Surrogate-model predictions

monoclinic HfO2 [P21/c], oxygen vacancy paired with interstitial lithium
functional: estimated HSE06
reaction energy gain for v_O(-1) + Li_i(0) → v_O–Li_i(-1): 1.51 eV

4H-SiC [P63mc], F occupying one C site next to Cu occupying one C site
functional: ML-predicted HSE06
remark: shallow levels aren't counted
+2/+1 level relative to the VBM: 0.83 eV

wurtzite GaN [P63mc], selenium at a nitrogen site next to an extra, interstitial gallium atom
functional: ML-HSE06
remark: shallow levels aren't counted
CBM-referenced depth of ε(+1/0): 0.04 eV